Estimates for ideal, clean interfaces

Compound & Method & Remark & W$_{sep}$ [J/m²] \\
\hline
trigonal Ta$_2$C (0001) grown on trigonal Mg$_3$Nb$_6$O$_{11}$ (0001) & ML-predicted r2SCAN+rVV10 & this method failed a lab check: work of separation & 1.6 \\
tetragonal ZrSiS (001) grown on cubic RbF (100) & ML-predicted r2SCAN+rVV10 & this method failed a lab check: work of separation & 0.25 \\